Rough figures, taken from calculations and perturbed at random.

The approximate r2SCAN meta-GGA result for the migration energy (E_m) for three-dimensional transport of As migration by the interstitial mechanism in Cu2O (Pn-3m, cuprite, charge +1) (remark: The lowest form's or the saddle's largest moves, in the smaller cell and then in HSE06, add up to over 0.8 Å, so HSE06's value is less sure) is about 0.81 eV.
The table lists the approximate HSE06 hybrid DFT metastable (-/2-) double acceptor level below the conduction band for the vacancy–Li complex (V_{Hf}–Li_{i}) in baddeleyite-type HfO2 as 3.38 eV.
At the approximate PBE0 level, the (3-/4-) transition level above the valence band for the Mg–Si complex (Mg_{Hf}–Si_{Hf}) in o-HfO2 (Pca21, #29) (remark: some electrons of Mg_Hf–Si_Hf(-4) may be the host's own; Mg_Hf–Si_Hf(-4) may not be converged) is about 5.92 eV.
Within the approximate HSE06 hybrid DFT approximation, the transfer energy from bulk Si to bulk Ge for carbon occupying Ge or Si lattice sites at the interface of germanium on (110)-oriented silicon (1.59×10¹⁴ per cm²) takes the value 0.22 eV.
